* Au(001)–Na2O(110) interface: ML-r2SCAN+rVV10 (remark: this method failed a lab check) W_sep 1.1 J/m²
* Sn(100)–ReO3(110) interface: ML-r2SCAN+rVV10 (remark: this method failed a lab check) W_sep 0.6 J/m²
* CuAu(101)–Zr-terminated ZrB2(0001) interface: ML-r2SCAN+rVV10 (remark: this method failed a lab check) W_sep 4.1 J/m²
* Au(111)–PdSi(011) interface: ML-r2SCAN+rVV10 (remark: this method failed a lab check) W_sep 2.4 J/m²